Machine-learning estimates, not calculations

| Formula | Space group | Case | Functional | Remark | Result |
|---|---|---|---|---|---|
| rutile GeO2 | P42/mnm | interstitial Ni next to interstitial vanadium (V, which isn't a vacancy) | ML-hybrid DFT (HSE06) | shallow levels aren't counted | (4+/3+) charge transition level above the VBM 1.23 eV |
| diamond cubic Si | Fd-3m | Nb on the Si site beside Ge on the Si site | ML-HSE06 | shallow levels aren't counted | energy of the +1/0 transition above the valence band top 1.01 eV |
| β-Ga2O3 | C2/m | Ga_O-V_Ga complex | ML-HSE06 | shallow levels aren't counted | thermodynamic +2/+1 level above the valence band 2.83 eV |
| zinc-blende AlAs | F-43m | C_As-Sb_Al pair | ML-HSE06 | shallow levels aren't counted | thermodynamic 0/-1 level above the valence band 1.66 eV |
| zinc-blende SiGe | - | Mg_Si substitution beside Ga replacing a Si atom, an ordered alloy | ML-HSE06 | shallow levels aren't counted | 0/-1 level relative to the VBM 0.11 eV |
| germanium | - | interstitial Cr atom and C occupying one Ge site side by side | estimated HSE06 | shallow levels aren't counted | thermodynamic +1/0 level above the valence band 0.49 eV |
| bixbyite In2O3 | Ia-3 | N replacing an O atom next to a Co interstitial | surrogate HSE06 | shallow levels aren't counted | thermodynamic +6/+4 level above the valence band 0.4 eV |
| HfZrO4 | Pc | Li_Zr-Y_Zr complex, an ordered alloy | ML-predicted HSE06 | shallow levels aren't counted | ε(-2/-4) above the valence band maximum 1.95 eV |
| sinoite (Si2N2O) | - | complex of chlorine on the oxygen site and a nitrogen atom occupying a silicon site | ML-HSE06 | shallow levels aren't counted | (0/-1) level measured from the valence band maximum 3.73 eV |
| cubic Sc2O3 | - | Al at a site normally held by Sc with Zn occupying one Sc site as its nearest neighbour | ML-predicted HSE06 | shallow levels aren't counted | ε(+1/0) above the valence band maximum 0.92 eV |
| 4H-SiC | - | S in place of one C atom beside Pd substituting for C | surrogate HSE06 | shallow levels aren't counted | ε(+1/0) above the valence band maximum 1.95 eV |
| C | Fd-3m | first-neighbour pair formed by one Mg atom in place of a host C atom and an extra Cl atom between lattice sites | estimated HSE06 | shallow levels aren't counted | transition level for 0/-1 relative to the VBM 2.66 eV |